Estimates, from a fitted model

# ML-estimated volume per atom [Å³/atom]; ML-estimated nanoindentation hardness [GPa]
Ru4Ca7O19 | 12.17, 6.4
Tl0.74In0.8Sn0.26Se2 (space group I4/mcm) | 28.6, 1.16
CuFeNa2C6S6 | 20.0, 2.23
CdSnAs0.25Sb0.75P | 28.2, 3.14
Re2PbCN2O10F6 | 14.74, 1.49
KGeBiO5 | 15.17, 3.99
K1.96Rb0.04Be2Zn2Si3O11 | 12.47, 7.5
Ba3Sb4O6F6 | 17.84, 2.37
DyB4Os | 10.28, 21.1
Cd4HoB3O10 | 11.83, 6.1
Ni10Ge3H4S18 | 16.61, 3.67
Zn0.99Co0.01Ga2S4 | 20.8, 4.04
Cs3La6Ta2Au3Se16 | 29.6, 1.91
Co2Nd2O7 | 11.40, 10.1
YbSiAg9GeS10 | 21.0, 1.51
NiSb2F12 (nickel hexafluoroantimonate) | 13.36, 2.02
In4MoClO4 | 17.62, 4.42
PrCaGe | 28.0, 3.08
LaNaP2S6 | 22.7, 2.12
Hf3Rb2SF12 | 16.09, 3.20
NaBaAs3H6O12 (space group P-1) | 12.13, 2.24
ZnCa3Si2O8 | 12.62, 7.0
La4Se3NF3 (space group P63mc) | 20.9, 4.46
SrH4Br6O2 | 21.8, 0.67
Mg3Co2Ge3O12 (space group Ia-3d) | 10.15, 13.2
Ti3Nb2N6 | 10.21, 19.1
PbSbO(PO4) | 15.07, 2.85
K3VF6 | 16.54, 2.72
Te2As3C2OF25 | 15.14, 1.47
H3NO4PZn | 9.71, 2.12
Zn2ZrSrIN3 | 17.76, 5.4
BiH36I6Cl3O6F6 | 14.56, 0.78